K0.5Ag0.5NbO3/PbZrO3 on PrScO3(001) by an ML model of a dielectric-dependent hybrid + SOC (remark: this method failed a lab check) => conduction band step from K0.5Ag0.5NbO3 to PbZrO3 1.2 eV